Surrogate-model predictions

ML-estimated HSE06 gives the first-neighbour pair formed by P occupying one Hf site and Ni at a site normally held by Hf in monoclinic HfO2 a complex binding energy, Ni_Hf(-3) + P_Hf(-1) → Ni_Hf–P_Hf(-4) of 0.18 eV.
ML-estimated HSE06 predicts that interstitial Fe beside P at a Ge site in germanium has a E_B (neutral) of 0.06 eV.
estimated HSE06 gives Zr on the Ga site beside a Zn atom occupying a Ga site in wurtzite GaN a binding energy (attraction positive) for Zn_Ga(-1) + Zr_Ga(+1) → Zn_Ga–Zr_Ga(0) of 0.57 eV.
ML-HSE06 predicts that an extra C atom between lattice sites and a single Cl atom replacing O on neighbouring sites in anatase TiO2 in I41/amd has a fixed-charge binding energy for Cl_O(+1) + C_i(+4) → Cl_O–C_i(+5) of -0.39 eV.
ML-predicted HSE06 gives the Fe_In-Mn_i complex in cubic InP in F-43m a reaction energy gain for Fe_In(-1) + Mn_i(+1) → Fe_In–Mn_i(0) of 0.91 eV.
ML-estimated HSE06 gives the H_i defect with substitutional Re on the Si site as its nearest neighbour in 4H-SiC a binding energy (positive if they attract) (Re_Si(0) + H_i(+1) → Re_Si–H_i(+1)) of 1.32 eV.
estimated HSE06 gives Ga on the S site next to In substituting for W in 2H-WS2 a binding energy in the neutral charge state of 1.35 eV.
ML-HSE06 gives C at an O site paired with Mo replacing a Ga atom in β-Ga2O3 a binding energy (positive if they attract) (C_O(+4) + Mo_Ga(+1) → C_O–Mo_Ga(+5)) of -1.45 eV.
estimated HSE06 predicts that interstitial H next to interstitial Na in silicon has a complex binding energy with E_F at the valence band's top of -0.32 eV.
ML-predicted HSE06 predicts that Sr on the La sublattice as a nearest neighbour of Cu at an interstitial site in A-La2O3 has a binding energy (positive if they attract) (between neutral defects) of 4.55 eV.
ML-predicted HSE06 gives a complex of a Li atom occupying a Be site and W replacing a Be atom in bromellite (BeO) a complex binding energy for total charge +2 of 1.79 eV.
surrogate HSE06 predicts that an extra, interstitial lithium atom beside titanium substituting for aluminum in alpha-Al2O3 in R-3c has a binding energy for E_F pinned at the valence band's top of -0.38 eV.
ML-estimated HSE06 predicts that interstitial Na beside Ta on the Cu site in cuprite Cu2O has a complex binding energy, Ta_Cu(+1) + Na_i(+1) → Ta_Cu–Na_i(+2) of -0.46 eV.
ML-HSE06 predicts that Ca on Sn's site next to In on Sn's site in rutile SnO2 has a pair binding energy (Ca_Sn(-1) + In_Sn(-1) → Ca_Sn–In_Sn(-2)) of -0.05 eV.
surrogate HSE06 predicts that a nearest-neighbor pair of a K_i interstitial and substitutional titanium on the aluminum sublattice in wurtzite AlN in P63mc has a complex binding energy with E_F at the conduction band's bottom of 1.03 eV.
estimated HSE06 predicts that W on the Zr sublattice as a nearest neighbour of K at an interstitial site in monoclinic ZrO2 has an energy lowering upon pairing, W_Zr(+2) + K_i(+1) → W_Zr–K_i(+3) of -0.11 eV.